# Predictions of a model fitted to DFT for known or invented materials

When ZrIn2SnO6 (R-3, No. 148) is calculated with ML-r2SCAN+U, the formation energy per atom including spin-orbit coupling is -2.17 eV/atom.
When Ta6W5Au (Immm, No. 71) is calculated with ML-r²SCAN, the formation energy per atom including spin-orbit coupling is -0.09 eV/atom.